Task: estimate the ML-r2SCAN+rVV10 result for a Bi₂MgCs₄(100) slab (P2₁/c, #14).
Answer: surface energy 0.23 J/m²

Task: estimate the ML-r²SCAN result for Zn₃₁.₁Ge₈.₉Ga₄.₄O₅₅.₆ glass (remark: a learned potential made the glass).
Answer: static dielectric constant 11.6